amorphous SiO2–HfO2 dielectric stack incorporating a layer of Gd–Bi–O with cation fractions of 75% Gd and 25% Bi by ML-DFT-r2SCAN (remark: a learned potential made the glass; this method failed a lab check; the HfO2 is largely crystalline) => V_th shift -0.570 V
amorphous SiO2–HfO2 dielectric stack incorporating a layer of Ho–Tl–O with cation fractions of 50% Ho and 50% Tl by ML-DFT-r2SCAN (remark: a learned potential made the glass; this method failed a lab check; the HfO2 is largely crystalline) => V_th shift -0.776 V
amorphous SiO2–HfO2 dielectric stack incorporating a layer of Rb–Ti–O with cation fractions of 50% Rb and 50% Ti by ML-DFT-r2SCAN (remark: a learned potential made the glass; this method failed a lab check; the HfO2 is largely crystalline) => V_th shift -1.126 V
amorphous SiO2/HfO2 with an oxide layer of 75% Zr and 25% Pr by ML-DFT-r2SCAN (remark: a learned potential made the glass; this method failed a lab check; the HfO2 is largely crystalline) => V_th shift -0.240 V